compound	space group	system	method	remark	result
Fe2Ru3Ga	P-3m1, No. 164	-	ML-r2SCAN	-	estimated band gap 0.0 eV
amorphous Sn64W17Zn10In9 oxide	-	-	ML-r2SCAN	a learned potential made the glass	static dielectric constant 15
Fm-3m MgS(100)/P2_12_12_1 Ag2GeO3(001) heterointerface	-	-	ML-r2SCAN+rVV10 with HSE06 band edges	-	valence offset (film less substrate) 0.0 eV
Rb3Au2Br11(001) surface	P2_1/c, No. 14	from the bulk band edges	ML-HSE06	-	ionization potential 7.1 eV
amorphous Sn0.06Te0.32Se0.62	-	-	ML-r2SCAN+rVV10	a learned potential made the glass	formation energy 0.0 eV/atom
SrIr6Y6	Immm	-	ML-r2SCAN	-	estimated band gap 0.0 eV
amorphous SiLaScOxNy (Si:La:Sc = 55:35:10, O:N = 73:27)	-	-	ML-r2SCAN	a learned potential made the glass	formation energy -2.8 eV/atom
Sb(0001) on B-ended TiB2(0001) (aluminium diboride structure)	-	-	ML-r2SCAN+rVV10	this method failed a lab check	work of separation 1.4 J/m²
YbNiTl5	P4/mmm	-	ML-r2SCAN	-	resistivity at 300 K 21 μΩ cm
V3Zn3Mo5N6	C2/m, No. 12	-	ML-r2SCAN	-	formation energy -0.6 eV/atom
R-3m LaCuO2(01-12) on C2/m Ca3V2O8(100)	-	-	ML-r2SCAN+rVV10	this method failed a lab check	work of separation 1.0 J/m²
monolayer TiS3 on IrO2(110)	-	-	ML-r2SCAN+rVV10	-	unrelaxed work of separation 1.4 J/m²
amorphous Sn0.46Mg0.38Ge0.16O1.62	-	-	ML-r2SCAN with HSE06's shift	a learned potential made the glass; this method failed a lab check	estimated Tauc gap 3.0 eV
MgPb4Se5(110) surface	P4/nmm, No. 129	-	ML-r2SCAN+rVV10	-	ionization potential 4.7 eV
SmY3O6	P6_3mc, No. 186	-	ML-HSE06	4f levels left out	estimated band gap 5.2 eV
BeAl2SiN4	I-4	-	ML-r2SCAN	-	formation energy -1.5 eV/atom
BaPoScSe3	Pnma, No. 62	-	ML-r2SCAN+rVV10	-	estimated band gap 0.1 eV
YPd2Cu6Au4	Immm, No. 71	-	ML-r2SCAN	-	estimated band gap 0.0 eV
thallium in silver at 600 K	-	-	ML-r2SCAN	-	free energy of segregation to grain boundaries -0.2 eV
Fm-3m K2Se(110) on P-4m2 CdZnTe2(100) [zincblende (110)]	-	-	ML-r2SCAN+rVV10	this method failed a lab check	work of separation 0.6 J/m²
I4_1md NbAs(001) deposited on P-4m2 HgCdTe2(001) [zincblende (100)]	-	-	ML-r2SCAN+rVV10 with HSE06 band edges	this method failed a lab check	electron barrier -0.3 eV
amorphous SiAlZrOxNy (Si:Al:Zr = 57:35:8, O:N = 85:15)	-	-	ML-r2SCAN+rVV10	a learned potential made the glass	density 2.9 g/cm³
La3C2Br3	C2221	-	ML-r2SCAN+rVV10	-	plasma frequency 1.1 eV
FePt3Ti2	Pbcn, No. 60	-	ML-r2SCAN	-	mean linear thermal expansion at 300 K 10 ppm/K
BaCN2	P3_121, No. 152	-	ML-r2SCAN	-	static dielectric constant 9
Cs2PdClF3(001) surface	Amm2, No. 38	-	ML-r2SCAN	-	ionization potential 4.7 eV
ZnO(0001) covered by PtSb	-	-	ML-r2SCAN with HSE06 band edges	this method failed a lab check	electron barrier -0.3 eV
CaFeIn5	P4/mmm, No. 123	-	ML-r2SCAN	-	plasma frequency 3.3 eV
ErRhBa	P-62m, No. 189	-	ML-LDA	-	bulk modulus 51 GPa
Zr3N4	I-43d, No. 220	point defect H_i	ML-r2SCAN with HSE06 band edges	further charges may be stable	transition level above valence band (+1/0) 1.6 eV
La2MgV2Ge9Pd6	P2/m, No. 10	-	ML-r2SCAN	-	bulk modulus 110 GPa
FrCsZr2Ag2Cl12	P1, No. 1	-	ML-r2SCAN+rVV10	-	hole mass 7 m_e